Estimates, from a fitted model

Each compound, then its ML-estimated refractive index
cesium magnesium iodide, 1.9
Cu0.0294Zn0.9506Fe0.01Sn0.97Sc0.04B2O6, 1.8
Pb0.6Cd0.4F2 (space group Fm-3m), 1.7
Ca3Zr3Cr2O12, 2.1
BaH4SeO6, 1.6
Al2In3Ga6N11, 2.4
KAg3(TiO3)2, 2.4
Ce2CdIn6Te13, 3.1
CdH4Br3N, 1.8
Cs3F6In, 1.5
K2LiVF6, 1.5
Cs2LiNdCl6, 1.7
Ag2SbCl3F2, 1.9
Nb2HIO4, 2.4
GeC, 2.8
LaBiMo2O9, 2.2